| Compound | Space group | Functional | Adsorption energy of H by r2SCAN [eV] |
|---|---|---|---|
| Ba7LaHf6Sc2(104) | P4/mmm | ML-DFT (r2SCAN) | -0.90 |